# Approximate values from a learned model (not calculations)

We ran ML-HSE06 on a (11$\bar{2}$3) slab of magnesium zinc oxide (Mg$_2$ZnO$_3$) (#160) (from the bulk band edges) and found that its ionization energy is 6.08 eV. We ran ML-r2SCAN+U on a (10$\bar{1}$) slab of lithium lanthanum fluoride (Li$_3$LaF$_6$) (#11) (from the bulk band edges) and found that its ionization energy is 8.75 eV. When a (010)-oriented β-zinc molybdenum oxide surface (from the bulk band edges) is calculated with ML-r²SCAN, the ionization energy is 7.35 eV. When a (010)-oriented Ba$_4$Nb$_4$Ga$_6$Mo$_3$O$_{32}$ surface (#2) (from the bulk band edges) is calculated with ML-r²SCAN, the ionization energy is 6.68 eV. When a (032)-oriented C$_{14}$H$_{17}$NO surface (#2) (from the bulk band edges) is calculated with ML-r²SCAN, the ionization energy is 5.31 eV. We ran ML-HSE06 on a (010)-oriented diphosphorus trisulfide surface (#2) (from the bulk band edges) and found that its ionization energy is 6.46 eV. When the (150) surface of RbMoAsO6 (Cmm2) (from the bulk band edges) is calculated with ML-HSE06, the ionization energy is 8.00 eV. We ran ML-r2SCAN+U on a (01$\bar{1}$2) slab of zinc chromium oxide (ZnCrO$_2$) (#166) (from the bulk band edges) and found that its ionization energy is 4.64 eV. When a (11$\bar{1}$)-oriented HfGe$_2$O$_6$ surface (#15) (from the bulk band edges) is calculated with ML-r²SCAN, the ionization energy is 8.68 eV. When the (010) surface of BaCaHgSb2 (Cmc21) (from the bulk band edges) is calculated with ML-HSE06, the ionization energy is 2.91 eV. We ran ML-HSE06 on the (11-20) surface of LuSc3O6 (R-3m) (from the bulk band edges) and found that its ionization energy is 5.98 eV. When a (010) slab of holmium scandium oxide (Ho$_3$ScO$_6$) (#36) (from the bulk band edges) is calculated with ML-HSE06 (remark: 4f levels left out), the ionization energy is 7.59 eV. We ran ML-HSE06 on a (110) slab of magnesium manganese oxide (MgMnO$_3$) (#221) (from the bulk band edges) and found that its ionization energy is 7.71 eV. When the (10-10) surface of BaAl2Si2O8 (P-3) (from the bulk band edges) is calculated with ML-r²SCAN, the ionization energy is 8.00 eV. When a (310)-oriented pyrochlore In$_2$Ru$_2$O$_7$ surface (from the bulk band edges) is calculated with ML-HSE06, the ionization energy is 6.06 eV. When a (01$\bar{1}$3)-oriented Al$_2$SiO$_5$ surface (#164) (from the bulk band edges) is calculated with ML-HSE06, the ionization energy is 9.39 eV.